Properties predicted by machine learning for real and hypothetical materials (not first-principles results):

[ML-r2SCAN] Ba2Al2Mn2Te2O13 (space group No. 15): single-crystal elastic constant C66 = 49.7 GPa
[ML-r2SCAN+rVV10 shifted to the HSE06 gap] RbPtPo (space group Pmma): lowest photon energy with direct absorption coefficient α_dir ≥ 1 μm⁻¹ = 1.30 eV
[ML-r2SCAN] Co4Ga13 (space group No. 12): imaginary dielectric function ε_2 (interband only) at 1.25 eV = 26.9
[ML-r2SCAN] HfGeTe (space group No. 129): imaginary dielectric function ε_2 (interband only) at 1.5 eV = 7.3
[ML-r2SCAN+rVV10] La2MnAlBi (space group P4/mmm): ferromagnetic stabilization energy relative to the lowest competing magnetic order = -49 meV per magnetic atom
[ML-r2SCAN] SrAl (space group Pmmn): E_coh per atom = 2.92 eV/atom
[ML-r2SCAN+rVV10 shifted to the HSE06 gap] Cs17BaLi3CdSb2As6 (space group No. 2): theoretical maximum power conversion efficiency of a 0.5 μm thick solar cell from direct absorption = 23.3 %
[ML-r2SCAN+rVV10] CrSi3SnTe8Au4 (space group No. 10): atomisation energy per atom including spin-orbit effects = 3.30 eV/atom